# Machine-learning estimates for real and hypothetical materials

Calculations on Ba$_{3}$Ga$_{2}$Ge$_{4}$O$_{14}$ (P321) with ML-DFT-r2SCAN yield an estimated smallest direct gap of 3.76 eV. With ML-r2SCAN+rVV10, we obtain for CsLiNaCl$_{3}$ (Cmcm) an estimated smallest direct gap of 5.89 eV. Calculations on Rb3Sr2NpSe6 (P31m) with ML-DFT-HSE06 yield an estimated smallest direct gap of 1.36 eV. Calculations on ZnI$_{2}$ (I4$_{1}$/acd) with ML-HSE06+D3 yield an estimated smallest direct gap of 3.87 eV.